Q: What does ML-r2SCAN give for the (041) face of zinc hafnium chloride (ZnHf3Cl) (Cmcm, no. 63)?
A: The surface energy is 1.4 J/m².

Task: estimate the ML-r2SCAN+rVV10 result for the (110) face of intermetallic Sc12MnZnBi4 (Cmmm, no. 65).
Answer: surface energy 1.2 J/m²

Q: What does ML-r2SCAN+D4 give for the (10-10) face of titanium nitride (Ti3N2) (P-3m1, no. 164)?
A: The surface energy is 2.6 J/m².

Task: estimate the ML-r2SCAN+rVV10 result for the (321) face of tin sulfide (SnS) (I4/mcm, no. 140).
Answer: surface energy 0.3 J/m²

Q: What does ML-r2SCAN give for the (114) face of intermetallic ScCo2 (I41/amd, no. 141)?
A: The surface energy is 2.1 J/m².

Task: estimate the ML-r2SCAN+rVV10 result for the (001) face of cerium telluride (CeTe) (I41md, no. 109).
Answer: surface energy 0.8 J/m²

Task: estimate the ML-PBEsol result for the (114) surface of V5Si3 (I4/mcm).
Answer: surface energy 2.8 J/m²

Q: What does ML-r2SCAN+rVV10 give for the (11-1) face of ZnSi6O8N2·2H2O (C2/c, no. 15)?
A: The surface energy is 0.9 J/m².

Task: estimate the ML-r2SCAN+rVV10 result for the (001) face of Li7MgNi4Sb3Si (P-42m, no. 111).
Answer: surface energy 0.9 J/m²

Task: estimate the ML-r2SCAN result for the (100) face of yttrium aluminum oxide (Y3Al5O12) (Ia-3d, no. 230).
Answer: surface energy 2.0 J/m²

Q: What does ML-r2SCAN give for the (100) surface of Fe3Pt13 (Im-3m)?
A: The surface energy is 2.2 J/m².

Task: estimate the ML-r2SCAN result for the (001) face of neodymium copper germanide (NdCu2Ge2) (I4/mmm, no. 139).
Answer: surface energy 1.5 J/m²

Q: What does ML-r2SCAN give for the (100) face of intermetallic La3Au4In7 (C2/m, no. 12)?
A: The surface energy is 0.9 J/m².

Q: What does ML-r2SCAN give for the (10-10) face of intermetallic Y12ZnGa8Ir3 (P6mm, no. 183)?
A: The surface energy is 1.3 J/m².

Q: What does ML-r2SCAN give for the (11-22) face of calcium zirconium silicide (Ca3Zr2Si3) (P63/mcm, no. 193)?
A: The surface energy is 1.0 J/m².

Q: What does ML-r2SCAN give for the (111) face of Sc13Tl11O24S12 (Amm2, no. 38)?
A: The surface energy is 0.7 J/m².

Q: What does ML-r2SCAN give for the (010) face of bismuth mercury oxide (Bi4Hg3O9) (Pnma, no. 62)?
A: The surface energy is 0.3 J/m².

Task: estimate the ML-PBEsol result for the (110) face of Y7Cu3Te2Se8O (Imm2, no. 44).
Answer: surface energy 0.6 J/m²

Task: estimate the ML-r2SCAN result for the (221) face of intermetallic Nb6RhAu (Pm-3, no. 200).
Answer: surface energy 2.6 J/m²

Q: What does ML-r2SCAN+rVV10 give for the (001) surface of Ca2SnS4 (P-1)?
A: The surface energy is 0.5 J/m².

Task: estimate the ML-r2SCAN result for the (111) face of tantalum hafnium boride (Ta3Hf2B6) (Amm2, no. 38).
Answer: surface energy 3.2 J/m²

Task: estimate the ML-r2SCAN result for the (001) face of Ba2ErO3Cl (P4/nmm, no. 129).
Answer: surface energy 0.2 J/m²

Q: What does ML-r2SCAN give for the (011) face of intermetallic Hf3Lu2Pt5 (Pnma, no. 62)?
A: The surface energy is 1.7 J/m².

Q: What does ML-r2SCAN give for the (100) face of Na2Cu2GeSe4 (Ibam, no. 72)?
A: The surface energy is 0.2 J/m².